Estimates for ideal, clean interfaces

orthorhombic ZrSi(010)/monoclinic CoGe(001) stack; estimated r2SCAN+rVV10; work of separation 3.71 J/m²
cubic SrS(100)/orthorhombic Ag2SO4(001) stack; estimated r2SCAN+rVV10; work of separation 0.77 J/m²
film of Ni(001) on Zr-ended ZrB2(0001); estimated r2SCAN+rVV10 (remark: this method has passed no lab check, and failed one on pairs that react); work of separation 5.08 J/m²
I4/mmm TiH2(112) on P213 FeSi(100); estimated r2SCAN+rVV10 (remark: this method failed a lab check: work of separation); work of separation 3.16 J/m²
orthorhombic CaAg(010)/cubic ScNi2(110) stack; estimated r2SCAN+rVV10; work of separation 2.15 J/m²
P21/c Pd7Se2(001) on Pm-3m LaPb3(100); estimated r2SCAN+rVV10; work of separation 2.41 J/m²
cubic HfB12(100)/orthorhombic TiSi(110) stack; estimated r2SCAN+rVV10; work of separation 3.26 J/m²
hexagonal Nb3S4(10-10)/cubic BeS(100) stack; estimated r2SCAN+rVV10 (remark: this method failed a lab check: work of separation); work of separation 1.33 J/m²
rhombohedral InF3(0001)/cubic SrCl2(111) stack; estimated r2SCAN+rVV10; work of separation 0.38 J/m²
cubic LaPd3(110)/hexagonal SrAgP(10-10) stack; estimated r2SCAN+rVV10 (remark: this method failed a lab check: work of separation); work of separation 1.68 J/m²
hexagonal Hf(0001)/cubic BaMoO3(111) stack; estimated r2SCAN+rVV10; work of separation 3.07 J/m²
hexagonal Nb3S4(10-10)/hexagonal TaSi2(10-10) stack; estimated r2SCAN+rVV10; work of separation 2.64 J/m²